Surrogate-model predictions

compound, space group, system, theory, migration barrier [eV]
HfO2, Pca21, "+2 state of interstitial Fe, polar orthorhombic", ML-predicted r2SCAN, 2.66